# Output of a DFT surrogate for known or invented materials

ML-DFT (r2SCAN) run on Y3AlHg2O8 (space group P1) finished: effective mass of a hole (m*h) = 3.5 m0